Estimated by a model fitted to DFT

| Formula | Symmetry | System | Theory | Remark | Result |
|---|---|---|---|---|---|
| β-silicon nitride | - | As_N–Hf_Si complex | surrogate DFT-HSE06 | shallow levels aren't counted | (+1/0) thermodynamic transition level above the valence band edge 1.4 eV |
| monoclinic ordered Hf₀.₅Zr₀.₅O₂ | Pc | Sr_Zr–Hᵢ complex, an ordered alloy | surrogate DFT-HSE06 | - | pairing energy (Sr_Zr⁻² + Hᵢ⁻¹ → (Sr_Zr–Hᵢ)⁻³, energy released on pairing) 0.36 eV |
| α-quartz GeO2 | P3121 | interstitial Cl next to interstitial Ni | ML-estimated DFT-HSE06 | - | pairing energy (EF = Ev + Eg/2, energy released on pairing) 0.83 eV |
| bixbyite indium(III) oxide | Ia-3 | interstitial N (Nᵢ) diffusion, charge state -3 | estimated DFT-r2SCAN | - | migration barrier 2.02 eV |